Machine-learning estimates, not calculations

Task: estimate the ML-predicted r²SCAN+rVV10 result for the cubic LaAlO3(110)/monoclinic ScTaO4(010) interface.
Answer: interfacial work of separation 1.91 J/m²

Task: estimate the ML-predicted r²SCAN+rVV10 result for the orthorhombic InOF(011)/cubic ErAuSn(110) interface.
Answer: interfacial work of separation 2.06 J/m²

Q: What does ML-predicted r²SCAN+rVV10 give for the cubic HfN(100)/hexagonal Zr(0001) interface?
A: The interfacial work of separation is 3.11 J/m².

Q: What does ML-predicted r²SCAN+rVV10 give for the hexagonal Ti5Si3(10-10)/bcc Na(100) interface?
A: The interfacial work of separation is 1.2 J/m².

Q: What does ML-predicted r²SCAN+rVV10 give for the tetragonal AgInS2(101)/cubic CsBr(110) interface?
A: The interfacial work of separation is 0.37 J/m².

Task: estimate the ML-predicted r²SCAN+rVV10 result for the trigonal Pd3P2S8(0001)/cubic SrF2(111) interface.
Answer: interfacial work of separation 0.11 J/m²

Task: estimate the ML-predicted r²SCAN+rVV10 result for the orthorhombic Nb5B6(010)/tetragonal Mo3B2(100) interface.
Answer: interfacial work of separation 6.09 J/m²

Q: What does ML-predicted r²SCAN+rVV10 give for the rutile IrO2(101)/hexagonal Ta2AlC(0001) interface?
A: The interfacial work of separation is 5.86 J/m².